Crystal	Theory	Remark	Hole Schottky barrier [eV]
orthorhombic ZrSi(010) on a cubic ZnS(111)A substrate	ML-r2SCAN+rVV10 with HSE06 band edges	this method failed a lab check	1.95
R-3m Bi4Se3(0001) on P-3m1 PtS2(0001)	ML-r2SCAN+rVV10 with HSE06 band edges	this method failed a lab check	0.88
Fm-3m LaS(100) on Amm2 BaTiO3(010)	ML-r2SCAN+rVV10 with HSE06 band edges	this method failed a lab check	3.29
trigonal PtSe2(0001) on a cubic HfO2(110) substrate	ML-r2SCAN+rVV10 with HSE06 band edges	this method failed a lab check	1.73
fcc Cu(111) on a spinel MgIn2S4(100) substrate	ML-r2SCAN+rVV10 with HSE06 band edges	this method failed a lab check	2.40
rhombohedral MoB2(10-14) on a β-Ba2TiO4(010) substrate	ML-r2SCAN+rVV10 with HSE06 band edges	this method failed a lab check	3.28
hexagonal Hf(0001) on a monoclinic YNbO4(010) substrate	ML-r2SCAN+rVV10 with HSE06 band edges	this method failed a lab check	4.58
cubic LaPb3(110) on a cubic SiC2N4(111) substrate	ML-r2SCAN+rVV10 with HSE06 band edges	this method failed a lab check	3.43
hexagonal NbSi2(10-10) on a tetragonal Cu2CdSnS4(001) substrate	ML-r2SCAN+rVV10 with HSE06 band edges	this method failed a lab check	0.82
bcc Nb(110) on a rhombohedral NaTlO2(10-14) substrate	ML-r2SCAN+rVV10 with HSE06 band edges	this method failed a lab check	2.45
tetragonal TaP(101) on a monoclinic ZrS3(001) substrate	ML-r2SCAN+rVV10 with HSE06 band edges	this method failed a lab check	1.77
hexagonal Zr(10-10) on a cubic SrSe(100) substrate	ML-r2SCAN+rVV10 with HSE06 band edges	this method failed a lab check	2.61